| crystal | space group | case | functional | remark | result |
|---|---|---|---|---|---|
| ordered Sc0.5Al0.5N | Pmc21, orthorhombic | Fe atom occupying a Sc lattice site | ML-HSE06 | further charges may be stable | transition level above valence band (0/-1) 2.71 eV |
| Hf4AlSe3 | P63/mmc, hexagonal | - | ML-r²SCAN | - | resistivity at 300 K 51 μΩ cm |
| TlAlBe2GeF12 | P1, triclinic | - | ML-r²SCAN | - | formation energy -3.16 eV per atom |
| amorphous Te0.43As0.24Se0.22Si0.11 | - | - | ML-r2SCAN+D3 | a learned potential made the glass | formation energy -0.01 eV/atom |